At the ML-r²SCAN+rVV10 level, Br9 C2 Tb5 (#14) shows an elastic constant (C66) of 14.2 GPa.
According to ML-r2SCAN meta-GGA, O1 P1 Sn1 V1 (#26) has an elastic constant (C66) of 39.5 GPa.
At the ML-r2SCAN meta-GGA level, Mn1 Ni2 Sn1 (#123) shows an elastic constant (C66) of 73.3 GPa.
According to ML-r²SCAN+U, Ni1 O24 P6 W3 (#1) has an elastic constant (C66) of 47.0 GPa.
According to ML-r2SCAN meta-GGA, Au2 Ca1 Mg2 (#139) has an elastic constant (C66) of 29.9 GPa.
At the ML-r2SCAN meta-GGA level, MnCoP2 (P21/m) shows an elastic constant (C66) of 130.3 GPa.
At the ML-r2SCAN meta-GGA level, Ba2 Ni3 Rh1 Sn4 (#115) shows an elastic constant (C66) of 18.4 GPa.
At the ML-r2SCAN meta-GGA level, LaY3In4Sn12 (P-1) shows an elastic constant (C66) of 30.4 GPa.
At the ML-r²SCAN+rVV10 level, La6BiSb2S3 (C2/m) shows an elastic constant (C66) of 30.6 GPa.
At the ML-r²SCAN+U level, Ca5 Eu1 In2 Mn4 O16 (#6) shows an elastic constant (C66) of 75.2 GPa.
At the ML-r²SCAN+rVV10 level, BiSe (bismuth monoselenide) (#60) shows an elastic constant (C66) of 17.0 GPa.
At the ML-r2SCAN meta-GGA level, Ba1 Ca1 F8 Ge2 O2 (#57) shows an elastic constant (C66) of 35.6 GPa.
At the ML-r2SCAN meta-GGA level, S5 Ta2 (#8) shows an elastic constant (C66) of 23.2 GPa.
At the ML-r²SCAN+rVV10 level, RaSr5As4 (C2/m) shows an elastic constant (C66) of 21.0 GPa.
According to ML-r²SCAN+U and HSE06, CaVGe4O11 (Pna21) has an elastic constant (C66) of 32.8 GPa.
At the ML-r2SCAN meta-GGA level, Ir1 Zn2 Zr2 (#65) shows an elastic constant (C66) of 75.2 GPa.
At the ML-r2SCAN meta-GGA level, Al1 Ga1 Pt1 Ru1 (#47) shows an elastic constant (C66) of 117.8 GPa.
According to ML-r2SCAN meta-GGA, B5 Cr2 Ga3 (#44) has an elastic constant (C66) of 134.9 GPa.
According to ML-r2SCAN meta-GGA, Y2MgAl (P21) has an elastic constant (C66) of 39.3 GPa.
At the ML-r2SCAN meta-GGA level, In1 K2 Nd1 O17 P4 Tm2 (#2) shows an elastic constant (C66) of 40.3 GPa.
At the ML-r²SCAN+rVV10 level, C6H4HgN4S2 (#15) shows an elastic constant (C66) of 5.8 GPa.
At the ML-r²SCAN+rVV10 level, NiPTe4 (P2/m) shows an elastic constant (C66) of 19.2 GPa.
At the ML-r2SCAN meta-GGA level, La1 Mg2 Rh4 Ti1 (#123) shows an elastic constant (C66) of 51.9 GPa.
According to ML-r2SCAN meta-GGA, Ir2 N1 Zr6 (#12) has an elastic constant (C66) of 58.0 GPa.